{"compound": "hexagonal La2Cu2GeBi", "space_group": "P-6m2", "method": "ML-r2SCAN meta-GGA", "plasma frequency [eV]": 2.20}
{"compound": "orthorhombic La3Ir3Pd2Au", "space_group": "Pmm2", "method": "ML-r2SCAN meta-GGA", "plasma frequency [eV]": 2.82}